Estimates, from a fitted model

For each compound: ML-estimated incompressibility [GPa]; ML-estimated hardness [GPa]
Al9Ni2 | 104 5.3
La4In2Sb5 | 57 2.85
chromium diarsenide | 121 7.1
DyZn2 | 68 3.01
Zr0.8Ni2Sn2.2 | 129 6.6
MnFeW | 243 13.1
TmWFe | 149 7.4
Nd2Si4CN6 | 154 17.3